Machine-learning estimates, not calculations

When CoGe(100) with a NbSe$_{3}$(001) overlayer is calculated with surrogate r2SCAN+rVV10, the work of separation per unit area is 1.1 J/m².

We ran surrogate r2SCAN+rVV10 on P63/mcm Sc5Ge3(0001) on P-6m2 ZrTe(11-20) and found that its work of separation per unit area is 2.1 J/m².